Rough figures, taken from calculations and perturbed at random.

Within approximate r2SCAN, the E_bind (Au_Si^• + F_i^• → (Au_Si–F_i)^••, isolated defects minus complex) for a substitutional gold dopant complexed with fluorine in an interstitial position in elemental silicon-I comes to 0.86 eV.
We report the approximate PBE0 E_bind (Ge_Ga^• + Mg_Ga′ → (Ge_Ga–Mg_Ga)^×, isolated defects minus complex) for Ge on Ga's site next to Mg on Ga's site in beta-Ga2O3 (C2/m) as about 0.70 eV.
Next is a nitrogen-for-oxygen substitution complexed with a silicon-for-germanium substitution in α-quartz germanium oxide, where approximate r2SCAN puts the E_bind (N_O′ + Si_Ge^× → (N_O–Si_Ge)′, isolated defects minus complex) at about -0.9 eV.
Our approximate PBE0 estimate of the E_bind (Ge_Y^• + V_O^× → (Ge_Y–V_O)^•, isolated defects minus complex) for a germanium-for-yttrium substitution complexed with an oxygen monovacancy in C-type yttrium(III) oxide is about 2.28 eV.
The E_bind (B_Si′ + C_O′ → (B_Si–C_O)′′, isolated defects minus complex) obtained with approximate HSE06 for B on Si's site next to C on O's site in α-quartz SiO2 (P3221) is -0.8 eV.
Turning to a calcium-for-aluminum substitution complexed with an oxygen-for-nitrogen substitution in wurtzite aluminium nitride, the approximate HSE06 E_bind (EF at the VBM, isolated defects minus complex) amounts to about 0.54 eV.
Within the approximate HSE06 approximation, the E_bind (EF at the VBM, isolated defects minus complex) for a chlorine-for-oxygen substitution complexed with an oxygen monovacancy in α-aluminium oxide takes the value about -0.2 eV.
With exchange and correlation described by approximate HSE06, the E_bind (Fermi level at the host's own trapped hole's level, isolated defects minus complex) for Al on Hf's site next to a vacancy of O in monoclinic HfO2 (P21/c) (remark: the host may rearrange around Al_Hf(+1)) is about 0.35 eV.
For an aluminum-for-hafnium substitution complexed with a titanium-for-hafnium substitution in baddeleyite-type hafnium dioxide, approximate HSE06 gives the E_bind (Al_Hf′ + Ti_Hf′ → (Al_Hf–Ti_Hf)′′, isolated defects minus complex) as about -0.24 eV.
Note on Hf on Si's site next to P on Si's site in α-quartz SiO2 (P3221): E_bind (EF at the VBM, isolated defects minus complex) with approximate HSE06 is about 0.3 eV.
The short answer is that the approximate HSE06 E_bind (EF at midgap, isolated defects minus complex) for a nitrogen-for-oxygen substitution complexed with a copper monovacancy in cuprite dicopper oxide is -0.8 eV.
